These calculated values have been blurred a little, so none is exact.

Within the approximate r²SCAN approximation, the solute-vacancy binding energy (positive if they attract) for diffusion of the Re_Au-V_Au complex in fcc Au takes the value 0.05 eV.
[approximate r²SCAN] The solute-vacancy binding energy (positive if they attract) for diffusion of the Re_Rh-V_Rh complex in fcc Rh is 0.12 eV.
Applied to Nb migration by the vacancy mechanism in Ta (Im-3m, bcc, on Ta's site, paired with a vacancy of Ta), approximate r²SCAN gives the solute-vacancy binding energy (positive if they attract) as -0.03 eV.
This section concerns diffusion of the Nb_Al-V_Al complex in fcc Al, whose solute-vacancy binding energy (positive if they attract) in approximate r²SCAN is 0.11 eV.
Here the solute-vacancy binding energy (positive if they attract) for diffusion of the Pt_Ag-V_Ag complex in fcc Ag is given by approximate r²SCAN as 0.05 eV.
We report the approximate r²SCAN solute-vacancy binding energy (positive if they attract) for diffusion of the Co_Ni-V_Ni complex in fcc Ni as about -0.07 eV.
In approximate r²SCAN, the solute-vacancy binding energy (positive if they attract) associated with diffusion of the Ta_Al-V_Al complex in fcc Al is about 0.17 eV.
Estimated solute-vacancy binding energy (positive if they attract) for diffusion of the Mo_Au-V_Au complex in fcc Au (approximate r²SCAN): 0.0 eV.
Property: solute-vacancy binding energy (positive if they attract); system: Ag migration by the vacancy mechanism in Ru (P63/mmc, hcp, on Ru's site, paired with a vacancy of Ru); approximate r²SCAN value: about 0.4 eV.
Density functional theory with approximate r²SCAN puts the solute-vacancy binding energy (positive if they attract) for diffusion of the Mn_Ir-V_Ir complex in fcc Ir at -0.1 eV.
If approximate r²SCAN is used for diffusion of the Mg_Ir-V_Ir complex in fcc Ir, the resulting solute-vacancy binding energy (positive if they attract) is about -0.05 eV.
For diffusion of the Sn_Mo-V_Mo complex in bcc Mo, approximate r²SCAN gives the solute-vacancy binding energy (positive if they attract) as 0.7 eV.
